Calculated results with some random noise added

sinoite (Si2N2O), complex of a vacancy on the O sublattice and F occupying one O site at nearest-neighbour separation | approximate HSE06 | transition level above valence band (+1/-1): 3.98 eV
4H-SiC, substitutional Ti on the Si sublattice paired with a missing Si atom | approximate HSE06 (remark: Ti_Si–v_Si(-1) can rearrange into a lower defect; Ti_Si–v_Si can rearrange into a lower defect) | location of ε(-1/-2) above the valence band edge: 2.69 eV
monoclinic ZrO2 (P21/c), Ge substituting for Zr directly beside Ti at a site normally held by Zr | approximate HSE06 | ε(0/-2) referenced to the valence band edge: 3.44 eV
wurtzite GaN, Mn_Ga-Be_i complex | approximate HSE06 | (+3/+2) level measured from the valence band maximum: -0.36 eV
In0.5Ga0.5As, with In and Ga in alternate (001) planes (the real alloy is mostly random), 1NN complex of the V_In defect with a single Si atom replacing In | approximate HSE06 | 0/-1 level relative to the VBM: 0.2 eV
C (Fd-3m), single Ge atom replacing C with the S_C substitutional defect as its nearest neighbour | approximate HSE06 | 0/-1 level, VBM-referenced: 4.62 eV
rock-salt MgO, nearest-neighbor pair of Ti on the Mg site and B substituting for Mg | approximate HSE06 (remark: B_Mg–Ti_Mg(-2) has rearranged away from the named sites; the host may rearrange around B_Mg–Ti_Mg(-2); some electrons of B_Mg–Ti_Mg(-2) may be the host's own; B_Mg–Ti_Mg can rearrange into a lower defect) | thermodynamic -1/-2 level above the valence band: 5.87 eV
β-Si3N4 (P63/m), complex of C replacing a Si atom and a missing Si atom | approximate HSE06 (remark: C_Si–v_Si(-4) may not be converged; some electrons of C_Si–v_Si(-6) may be the host's own; C_Si–v_Si(-6) may not be converged; C_Si–v_Si can rearrange into a lower defect) | ε(-4/-6) − E_V: 5.14 eV